crystal & space group & system & method & remark & result \\
\hline
Im-3m K(110) on P42/mnm TiO2(100), fit 3 & - & - & ML-r2SCAN+rVV10 & this method failed a lab check & work of separation per unit area 1.02 J m-2 \\
Hg$_{0.5}$Mg$_{0.5}$Se$_{0.75}$Te$_{0.25}$/Al$_{0.1875}$In$_{0.8125}$As heterostructure on a (001) ZnTe substrate & - & - & ML-HSE06 with spin–orbit coupling & this method failed a lab check & valence band discontinuity ΔE$_v$ (positive if higher in Hg$_{0.5}$Mg$_{0.5}$Se$_{0.75}$Te$_{0.25}$) -0.44 eV \\
GaP/AlAs heterostructure on a (001) GaAs substrate & - & - & ML-HSE06 with spin–orbit coupling & this method failed a lab check & valence band discontinuity ΔE$_v$ (positive if higher in GaP) 0.30 eV \\
Ti3Ir on 4H-SiC(000-1) & - & - & ML-r2SCAN with HSE06 band edges & this method failed a lab check & electron Schottky barrier 1.06 eV \\
Na$_2$BeS$_2$ & Ibam & - & ML-DFT-r2SCAN & without LO-TO splitting & highest phonon wavenumber at q = 0 (without LO–TO splitting) 579 1/cm \\
IrSi/ZrO$_2$ & - & - & ML-DFT-r2SCAN & a learned potential made the glass; this method failed a lab check & effective work function of the metal on the dielectric 4.13 eV \\
Mo$_3$Fe & Pm$\bar{3}$n & (111) slab & ML-DFT-r2SCAN & - & work function φ 4.12 eV \\
KCa$_2$Al$_2$I$_{11}$ & I4/mmm & - & ML-DFT-r2SCAN & - & electron effective mass 0.79 m_0 \\
Cu$_9$Zn$_3$Mg$_2$SmLa$_2$ & P2/m & - & ML-DFT-r2SCAN & 4f levels left out & estimated energy gap 0.00 eV \\
AgTe$_2$ & P$\bar{3}$m1 & (10$\bar{1}$0) slab & ML-r2SCAN+rVV10 & - & E$_{surf}$ 0.43 J m-2 \\
SrTi$_{0.25}$Sn$_{0.75}$O$_3$/Bi$_{0.5}$La$_{0.5}$ScO$_3$ heterostructure on a (001) KTaO$_3$ substrate & - & - & an ML model of a dielectric-dependent hybrid with spin–orbit coupling & this method failed a lab check & valence band discontinuity ΔE$_v$ (positive if higher in SrSn$_{0.75}$Ti$_{0.25}$O$_3$) -1.29 eV \\
RbNbO(P$_2$O$_7$) & P2$_1$/c & - & ML-DFT-r2SCAN & - & shear modulus 19.1 GPa \\
Cs12CuSe3O20 & P4/nmm & - & ML-DFT-r2SCAN & - & formation enthalpy -1.41 eV/atom \\
Pd$_2$Ge on an AlGaN$_2$(0001) substrate & - & - & ML-DFT-r2SCAN & - & γ$_{int}$ 1.79 J m-2 \\
Mo$_3$Si$_4$ & I$\bar{4}$3d & (111) slab & ML-RPBE & - & E$_{ads}$(H) from RPBE -0.27 eV \\
KAgPtS3 & P63/mcm & - & ML-DFT-r2SCAN & - & bulk modulus K 47.2 GPa \\